Estimates, from a fitted model

For each compound: ML-estimated fundamental band gap [electron volts]; ML-estimated bulk modulus [GPa]
Rb<sub>2</sub>SnBr<sub>4</sub>F<sub>2</sub>: 3.12 13.4
Si4.008P2.72As0.2 (R-3m): 1.34 63
Hf<sub>3</sub>SnBAsN<sub>8</sub>: 2.48 190
Ce<sub>0.96</sub>Cd<sub>0.15</sub>Fe<sub>0.85</sub>O<sub>3</sub>: 1.90 171
orthorhombic YMn0.41C0.59O3 (Pnma, no. 62): 4.27 130
Al<sub>0.5</sub>Ga<sub>0.5</sub>Sb: 1.20 57
Mg<sub>2</sub>GaAgO<sub>4</sub>: 3.07 135
SbSCl (antimony sulfochloride): 2.27 24.3
CuHgTeBr: 1.78 29.8
K<sub>4</sub>Zr<sub>3</sub>Se<sub>14</sub>: 1.88 25.1
Cd<sub>12</sub>Si<sub>17</sub>(La<sub>4</sub>O<sub>29</sub>)<sub>2</sub> (P-4, No. 81): 4.73 115
Pd<sub>0.9</sub>Ge<sub>0.1</sub>SeO<sub>3</sub>: 2.46 27.0
La<sub>6</sub>IrBr<sub>10</sub>: 0.78 24.9
InAs0.97P0.03: 0.42 59
Sr<sub>2</sub>C(NF)<sub>2</sub>: 4.87 61
RbYGeS<sub>4</sub>: 3.19 26.3
BaNiTe<sub>1.8</sub>Se<sub>0.2</sub>: 0.15 35.8
CuAlN<sub>14</sub>: 3.47 16.1
Eu3As2Se8: 1.13 41.6
Al<sub>0.24</sub>In<sub>0.76</sub>N: 1.76 148
Zn<sub>0.65</sub>Mn<sub>0.35</sub>Ga<sub>2</sub>Se<sub>4</sub>: 2.41 47.3
SrZrSi3O9: 6.59 117
K<sub>0.95</sub>F<sub>0.05</sub>SnP: 1.06 32.2
Cu2Cd0.25Mn0.75GeS4 (Pmn21): 2.09 81